Neural-network predictions (not simulated directly).

Q: What does ML-r2SCAN give for the (10-11) surface of Mg15BAsS15 in #160 (from the bulk band edges)?
A: The ionization energy is 5.4 eV.

Q: What does ML-HSE06 give for the (001) surface of Ga3YO6 in #2 (from the bulk band edges)?
A: The ionization energy is 7.7 eV.

Q: What does ML-r2SCAN give for the (11-3) surface of CsLaSiO4 in #14 (from the bulk band edges)?
A: The ionization energy is 5.6 eV.

Q: What does ML-HSE06 give for the (10-1) surface of ordered K1.5Na1.5PO4 in #15 (from the bulk band edges)?
A: The ionization energy is 5.1 eV.

Q: What does ML-HSE06 give for the (10-14) surface of CaIrF6 in R-3 (from the bulk band edges)?
A: The ionization energy is 8.5 eV.

Task: estimate the ML-HSE06 result for the (001) surface of La3CrO5(OH)3 in P21/m (from the bulk band edges).
Answer: ionization energy 5.0 eV

Task: estimate the ML-HSE06 result for the (11-20) surface of NdCd3P3 in #194 (from the bulk band edges) (remark: 4f levels left out).
Answer: ionization energy 4.6 eV

Q: What does ML-r2SCAN+U give for the (100) surface of Cd2C3O8 in #12 (from the bulk band edges)?
A: The ionization energy is 7.1 eV.

Q: What does ML-r2SCAN give for the (110) surface of BaAuSF in #67 (from the bulk band edges)?
A: The ionization energy is 3.9 eV.

Task: estimate the ML-HSE06 result for the (110) surface of ScAuSn in F-43m (from the bulk band edges).
Answer: ionization energy 4.3 eV

Task: estimate the ML-r2SCAN+rVV10 result for the (100) surface of KSrPSe4 in #11 (from the bulk band edges).
Answer: ionization energy 4.8 eV

Q: What does ML-r2SCAN give for the (1-10) surface of Cs2NaRh(CO)6 in #2 (from the bulk band edges)?
A: The ionization energy is 5.2 eV.

Q: What does ML-HSE06 give for the (3-1-21) surface of C21H21OP in R3 (from the bulk band edges)?
A: The ionization energy is 6.0 eV.

Q: What does ML-HSE06 give for the (10-11) surface of TiIn4Tc3O14 in P3m1 (from the bulk band edges)?
A: The ionization energy is 6.5 eV.

Q: What does ML-r2SCAN+rVV10 give for the (10-11) surface of BaZn2P2 in P-3m1 (from the bulk band edges)?
A: The ionization energy is 3.5 eV.

Task: estimate the ML-HSE06 result for the (101) surface of Ag2MgSiSe4 in #121 (from the bulk band edges).
Answer: ionization energy 6.0 eV